Properties predicted by machine learning for materials that may not exist

crystal, space group, theory, vibrational contribution to the free energy at 600 K [meV atom⁻¹]
YSe, #225, ML-r2SCAN+rVV10, -189
ZnB2Se4, Fd-3m, ML-r²SCAN, -98
Sr2Ir3O8, #166, ML-r²SCAN, -52
CaScGa4Co6, #191, ML-r²SCAN, -145
YGa3S4, #166, ML-r2SCAN+rVV10, -152
RaCdOSe, P63mc, ML-r2SCAN+rVV10, -190
Cu2CdSnSe2S2, #5, ML-r²SCAN, -179
RbYF3, #140, ML-r²SCAN, -164
BiInSe3, #11, ML-r2SCAN+rVV10, -225
Ba2SrAs2, #14, ML-r2SCAN+rVV10, -242
Zn4Mo2O9, #15, ML-r2SCAN+U, -60
Cu2HgPtSe2S2, C2, ML-r²SCAN, -179
Ca3AlAs3, #62, ML-r²SCAN, -149
C10H17O2PS, C2, ML-r²SCAN, 141
InCrF6, P-1, ML-r2SCAN+U, -75
SrZrGa2N2, P4mm, ML-r²SCAN, -113
ZnI2, #156, ML-r2SCAN+rVV10, -258
olivine-type Mn2SiSe4, -, ML-r²SCAN, -166
LaPrO2F2, #10, ML-r²SCAN, -93
Nd3BaScS7, #6, ML-r²SCAN, -152
Ba5Al2Ge4Sb2O21, #14, ML-r²SCAN, -54
BiSbPd, #21, ML-r²SCAN, -227
RhYSn, P63mc, ML-r²SCAN, -196
PdRaF6, #15, ML-r²SCAN, -106